Estimated by a model fitted to DFT

Q: What does surrogate HSE06 give for Ge on Ga's site next to interstitial Cu in β-Ga2O3?
A: The binding energy of the pair in charge state +3 is -0.79 eV.

Q: What does surrogate HSE06 give for C on Ti's site next to interstitial Fe in anatase TiO2 (remark: shallow levels aren't counted)?
A: The E(+2/+1) − E_VBM is 2.51 eV.

Task: estimate the ML-predicted HSE06 result for a substitutional Bi atom adjacent to vanadium at an interstitial site in diamond-cubic germanium.
Answer: binding energy (positive if they attract) (Fermi level at the conduction band's bottom) 0.39 eV

Task: estimate the ML-estimated r2SCAN result for Pd on interstitial sites [+2] in BeO in P63mc (wurtzite).
Answer: migration barrier 1.55 eV

Q: What does estimated HSE06 give for C on Si's site next to Re on Si's site in zinc-blende SiGe in F-43m (an ordered alloy)?
A: The binding energy of the pair in charge state +2 is 0.02 eV.

Task: estimate the estimated HSE06 result for As on O's site next to a vacancy of Hf in monoclinic HfO2 in P21/c (remark: shallow levels aren't counted).
Answer: thermodynamic charge transition level (+1/-1) from the valence band 2.83 eV

Q: What does ML-predicted HSE06 give for a nearest-neighbor pair of an O vacancy and a Se atom occupying an O site in α-Al2O3 (remark: shallow levels aren't counted)?
A: The E_C − ε(0/-1) is 0.72 eV.

Q: What does ML-estimated HSE06 give for B substituting for Si next to Ga on the Hf site in HfSiO4 in I41/amd?
A: The binding energy evaluated at the valence band's top is 0.67 eV.

Task: estimate the ML-estimated HSE06 result for Sc at a site normally held by Al with one Co atom in an interstitial position as its nearest neighbour in zinc-blende AlAs.
Answer: E_B (neutral) 0.22 eV

Task: estimate the estimated HSE06 result for the Nb_In-Nb_In complex in bixbyite In2O3.
Answer: complex binding energy, Nb_In(+2) + Nb_In(+2) → Nb_In–Nb_In(+4) -1.1 eV

Task: estimate the ML-HSE06 result for interstitially diffusing S with charge +1 in SiC in F-43m (3C).
Answer: energy barrier for diffusion (excluding formation) 1.94 eV

Q: What does estimated HSE06 give for a vanadium interstitial defect next to La at the Zr position in monoclinic ZrO2?
A: The binding energy (positive if they attract) (La_Zr(-1) + vanadium_i(+1) → La_Zr–vanadium_i(0)) is 0.53 eV.

Task: estimate the ML-r2SCAN result for the N interstitial in the -1 charge state in bixbyite Y2O3.
Answer: rate-limiting migration barrier 1.55 eV

Task: estimate the ML-estimated HSE06 result for S(i)^0 in YF3 in Pnma (orthorhombic).
Answer: energy barrier for diffusion (excluding formation) 0.68 eV

Task: estimate the ML-r2SCAN result for Be in interstitial configuration with charge +2 in ZrSiO4 (zircon-type).
Answer: diffusion barrier 0.41 eV

Q: What does surrogate HSE06 give for a single C atom replacing Si adjacent to Mg substituting for Si in beta-Si3N4 (remark: shallow levels aren't counted)?
A: The ε(0/-1) − E_V is 0.94 eV.

Q: What does surrogate r2SCAN give for mobile interstitial Pd in the 0 charge state in SnO2 in P42/mnm (rutile)?
A: The diffusion barrier is 0.34 eV.

Q: What does ML-HSE06 give for Be interstitial carrying total charge +2 in CaF2 in Fm-3m (fluorite-type)?
A: The kinetic barrier to long-range diffusion is 0.96 eV.

Q: What does ML-estimated HSE06 give for a nearest-neighbor pair of Hf substituting for In and Fe substituting for Ga in InGaZnO4 in P2/m (an ordered alloy) (remark: shallow levels aren't counted)?
A: The transition level above valence band (+1/0) is 2.37 eV.

Q: What does ML-estimated HSE06 give for the nearest-neighbour configuration of Mo substituting for Ge and the Si-on-Ge substitution in tetragonal GeO2 (remark: shallow levels aren't counted)?
A: The ε(+2/+1) referenced to the valence band edge is 2.28 eV.

Q: What does ML-estimated HSE06 give for the first-neighbour pair formed by C substituting for P and B on the In sublattice in zinc-blende InP (remark: shallow levels aren't counted)?
A: The location of ε(+2/-1) above the valence band edge is 0.04 eV.

Q: What does ML-predicted r2SCAN give for Mn migration by the vacancy mechanism in GaAs in F-43m (zinc-blende, on Ga's site, paired with a vacancy of Ga, charge +1)?
A: The activation energy for migration is 2.19 eV.

Q: What does surrogate HSE06 give for the Cr_i defect adjacent to the Ti_Mg substitutional defect in rock-salt MgO?
A: The complex binding energy with E_F at the valence band's top is -2.27 eV.

Task: estimate the ML-predicted HSE06 result for C replacing a Se atom next to a Cl_Se substitution in zinc-blende ZnSe.
Answer: charge-neutral pair binding energy 2.36 eV